Surrogate-model predictions

We ran ML-estimated HSE06 on a nearest-neighbor pair of Cd substituting for Ga and C on the Ga site in monoclinic Ga2O3 (remark: shallow levels aren't counted) and found that its transition level below conduction band (+1/0) is 3.15 eV.

We ran surrogate HSE06 on S on C's site next to Te on C's site in diamond (C) (remark: shallow levels aren't counted) and found that its ε(0/-1) measured down from the conduction band edge is 0.87 eV.

When the 1NN complex of Be on the In sublattice with substitutional Cu on the In site in zinc-blende InP in F-43m is calculated with surrogate HSE06, the energy gain upon Be_In(-1) + Cu_In(0) → Be_In–Cu_In(-1) is 0.14 eV.

We ran ML-HSE06 on a nearest-neighbor pair of an extra, interstitial Fe atom and a C atom occupying a La site in hexagonal La2O3 in P-3m1 and found that its neutral binding energy is 2.08 eV.